Estimates, from a fitted model

# ML-estimated formation energy [eV per atom]; ML-estimated average volume per atom [Å³]; ML-estimated highest phonon frequency [cm⁻¹]; ML-estimated Debye temperature [K]; ML-estimated modulus of rigidity [GPa]
rubidium aluminum antimonide (Rb3Al2Sb3) = -0.48 36 340 149 8
PrHO [P4/nmm] = -2.39 14.5 1075 379 49
ScTe2Se = -1.04 26 234 193 23
F4RbY = -3.99 16.7 431 306 23
lanthanum arsenide (LaAs5) = -0.59 24 255 244 27
Rh2Au intermetallic = 0.12 14.9 218 307 76
Rb2ZnS2 = -1.28 29 322 201 11
EuTeF = -2.72 23 272 203 22